A machine-learned model estimated all of the following values to approximate the stated functional; they are not calculations or measurements. Some random noise has been added.

In the estimated r2SCAN+rVV10 description of W(110) on fluorite-type CaF2(111) with Cl at an areal density of 11.8 nm^-2 between them (remark: this method failed a lab check: a work of adhesion's change between two substrates), the work of separation is 0.5 J/m2.
Within the estimated r2SCAN+rVV10 approximation, the work of separation for the TiN(001)/WB(112) (α-MoB structure) junction incorporating 10.4 S atoms per square nanometre (remark: this method has passed no lab check, and failed one on pairs that react) takes the value about 1.3 J/m².
Within the estimated r2SCAN approximation, the relaxed separation work (lower of the values for leaving the impurity on the film or on the substrate) for the Al(111)/Li2O(111) (antifluorite structure) interface after the addition of 6.3e14 O atoms per square centimetre (remark: not checked against measurements) takes the value 0.9 J/m².
For the work of separation of Be(0001) on MgF2(101) (rutile structure) with 7.9 F atoms per square nanometre trapped beneath the film (remark: this method failed a lab check: a work of adhesion's change between two substrates), estimated r2SCAN+rVV10 yields 0.7 J/m2.
Estimated work of separation (relaxed separated slabs minus the joined interface, per unit area, with the impurity on its preferred side) for an overlayer of Bi(0001) on Ti2N(111) (anti-rutile structure) with S at a dose of 1.2e15 cm^-2 at the buried interface (remark: this method has passed no lab check, and failed one on pairs that react) (estimated r2SCAN+rVV10): 0.20 J/m2.
For AlN(11-20) (wurtzite structure) coated with Sb(0001), with F at 1.29 monolayer coverage at the boundary (remark: not checked against measurements), we find the estimated r2SCAN relaxed work of adhesion to be 0.1 J/m².
Within the estimated r2SCAN+rVV10 approximation, the film-substrate work of separation (including relaxation, with the impurity remaining on the surface where it is more stable) for RuAl(110)/baddeleyite-type HfO2(111) with 0.25 ML of Mg between film and substrate (remark: this method failed a lab check: a work of adhesion's change between two substrates) takes the value 1.3 J/m².
Modelling Mo(110) deposited over an amount of C equivalent to 0.80 ML on Na2O(111) (antifluorite structure) (remark: not checked against measurements) with estimated r2SCAN, one finds that the work of separation after relaxation is 1.0 J/m2.
Property: separation energy per unit area (after relaxation, impurity kept on the side that minimizes the energy); system: Al-ended AlB2(0001) (aluminium diboride structure) coated with Cd(0001), with 3.7 H atoms per square nanometre at the boundary (remark: this method has passed no lab check, and failed one on pairs that react); estimated r2SCAN+rVV10 value: 0.75 J/m2.
For a system consisting of a layer of TiN(001) on a substrate of Mo-ended CuAl2-type Mo2B(001) with Mg at an areal density of 8.2 nm^-2 sandwiched between them (remark: not checked against measurements), the estimated r2SCAN relaxed separation energy per unit area is 1.1 J/m2.
For reference, the estimated r2SCAN work of separation for Pd(111)/HfO2(101) (tetragonal zirconia structure) with C impurities at 6.7e14 cm⁻² between film and substrate (remark: not checked against measurements) is about 1.0 J/m2.
As for Cu3Au(111) on Co-ended FeSi-type CoSi(111) with Cl at 0.81 monolayer coverage where the two meet (remark: this method has passed no lab check, and failed one on pairs that react), the relaxed adhesion energy (work per area to split the interface, minimized over which surface keeps the impurity) with estimated r2SCAN+rVV10 comes out at 1.8 J/m2.
What does estimated r2SCAN give for the relaxed work of separation (cost per unit area of detaching the film, with the impurity on the more favourable face) of the CuAu(101)-on-MoO2(-101) (tugarinovite structure) interface carrying a sheet density of 2.8e14 B atoms per cm² (remark: not checked against measurements)? 0.8 J/m².
We report the estimated r2SCAN film-substrate work of separation (including relaxation, with the impurity remaining on the surface where it is more stable) for the Cu(111)/MoO2(100) (tugarinovite structure) interface after the addition of 11.0 atoms of B per square nanometre (remark: not checked against measurements) as 2.1 J/m2.
When NiAl(110) deposited over 2.1e14 atoms/cm² of C on K-ended cubic perovskite-type KMgF3(001) (remark: not checked against measurements) is treated with estimated r2SCAN, the relaxed interfacial work of separation is about 0.1 J/m².
With the estimated r2SCAN+rVV10 functional, the relaxed separation energy per unit area for a layer of Bi(0001) on a substrate of Sc-ended ScB2(0001) (aluminium diboride structure) with 12.6 Mg atoms per square nanometre sandwiched between them (remark: this method has passed no lab check, and failed one on pairs that react) works out to 0.9 J/m2.
Property: work of separation (relaxed separated slabs minus the joined interface, per unit area, with the impurity on its preferred side); system: the W(110)-on-V-ended A15-type V3Si(001) interface carrying 13.8 H atoms per square nanometre (remark: not checked against measurements); estimated r2SCAN value: 2.70 J/m2.
[estimated r2SCAN+rVV10] The interfacial work of separation for the Au(111)/Sr-ended SrHfO3(101) (orthorhombic perovskite structure) boundary decorated with 0.18 ML of F (remark: this method failed a lab check: a work of adhesion's change between two substrates) is about 0.9 J/m².
